These calculated values have been blurred a little, so none is exact

Formula; System; Theory; Binding energy (Fermi level at mid-gap) [eV]
monoclinic ZrO2; one Cl atom in place of a host O atom next to Nb substituting for Zr; approximate HSE06; -0.24